Surrogate-model predictions

At the ML-predicted HSE06 level, selenium substituting for oxygen next to an extra, interstitial sodium atom in monoclinic HfO2 shows a binding energy (positive if they attract) (Se_O(0) + Na_i(-1) → Se_O–Na_i(-1)) of 0.55 eV.